This document contains no calculations or measurements, only machine-learned estimates of what each named method would give. Some random noise has been added.

This section concerns diamond-cubic Ge (Fd-3m) containing interstitial Ti attached to a complex of one vacancy and one Sb on adjoining lattice sites, whose trapping energy (energy released when the neutral cluster binds one more neutral interstitial) in ML-predicted HSE06 is 2.9 eV.
Using ML-predicted HSE06, we find that the trapping energy (energy released when the neutral cluster binds one more neutral interstitial) for a complex of one vacancy and four P on adjoining lattice sites in Ge after capturing Ta at an interstitial site is 2.7 eV.
The short answer is that the ML-predicted HSE06 binding energy (neutral pair from neutral constituents, isolated defects minus complex) for a Se–Au defect pair (Se_Ge–Au_Ge) in germanium is about 1.40 eV.
For a single C2BV defect in Si (remark: all defects neutral), ML-predicted HSE06 gives the total cluster binding energy as about 1.5 eV.
The E_bind (energy cost of separating the pair) for neutral pair from neutral constituents that ML-predicted HSE06 assigns to a complex of a substitutional Zn impurity and a substitutional Te impurity in diamond-cubic Ge (Fd-3m, no. 227) is 1.8 eV.
In the case of a Ca<sub>Si</sub>-Sb<sub>Ge</sub> pair in zincblende Si<sub>0.5</sub>Ge<sub>0.5</sub> (No. 216, an ordered alloy), the binding energy (positive if they attract) (between neutral defects) from ML-predicted HSE06 is 1.35 eV.
In ML-predicted HSE06, the E_b (neutral defects, positive = bound) associated with substitutional Ta on the Ge site next to substitutional Be on the Si site (Ta_Ge–Be_Si) in zincblende SiGe (ordered alloy phase) is 1.09 eV.
For a dopant-vacancy complex of composition BP2V in diamond cubic elemental silicon, ML-predicted HSE06 gives the total binding energy (fully separated minus clustered, neutral charge states throughout) as 4.6 eV.
For a pair made of substitutional vanadium and substitutional nickel in Si-I, we find the ML-predicted HSE06 binding energy (positive if they attract) (between neutral defects) to be 2.0 eV.
As for Mg on Ge's site next to Zr on Ge's site in diamond-cubic Ge (Fd-3m), the complex binding energy for neutral pair from neutral constituents (isolated defects minus complex) with ML-predicted HSE06 comes out at 2.1 eV.
ML-predicted HSE06 puts the interstitial detachment energy (cost of moving the added interstitial far from the cluster, all species neutral) for an interstitial H atom bound to the dopant-decorated vacancy ZnV in diamond cubic Si (Fd-3m) at 2.8 eV.
Entry for an interstitial Zr atom added to a single PV defect in Si-I: ML-predicted HSE06 attachment energy (one extra neutral interstitial joining a neutral cluster, positive if bound) = about 3.1 eV.
Evaluating the binding energy (positive if they attract) (between neutral defects) for the ($\mathrm{Co_{Ge}}$ + $\mathrm{Co_{i}}$) complex in zinc blende SiGe (F-43m, no. 216, ordered mixed crystal) with ML-predicted HSE06 gives 1.5 eV.
With exchange and correlation described by ML-predicted HSE06, the E_b for neutral defects (positive means attraction) for the arsenic–bromine complex (As_Ge–Br_Ge) in diamond-cubic Ge is about 1.4 eV.
Next is the cobalt-copper pair (Co_i–Cu_Si) in zinc-blende SiGe (alloy with ordered site occupancy), where ML-predicted HSE06 puts the binding energy (positive if they attract) (between neutral defects) at 1.63 eV.
In this work, the association energy (neutral pair from neutral constituents, > 0 is attractive) for Sb on Ge's site next to interstitial C in zinc-blende SiGe (F-43m, an ordered alloy) at the ML-predicted HSE06 level is 1.0 eV.
For interstitial Pt bound to a vacancy decorated with three Se on adjacent substitutional sites in Si (remark: all defects neutral), ML-predicted HSE06 gives the binding energy of the added interstitial as 2.0 eV.
With ML-predicted HSE06, the E_bind (neutral pair from neutral constituents, positive means attraction) for the complex formed by chromium incorporated on the silicon sublattice and lithium incorporated on the germanium sublattice in zinc blende Si0.5Ge0.5 (an ordered alloy) is about 2.2 eV.
